Machine-learning estimates, not calculations

hexagonal Pt<sub>2</sub>B(0001)/corundum-type Mg<sub>4</sub>Nb<sub>2</sub>O<sub>9</sub>(0001) / ML-estimated r2SCAN+rVV10 (remark: this method failed a lab check: work of separation) / work of interfacial separation: 1 J/m²
Pnma IrSi(010) on P-62m SrAs(10-10) / ML-estimated r2SCAN+rVV10 (remark: this method failed a lab check: work of separation) / work of interfacial separation: 2.03 J/m²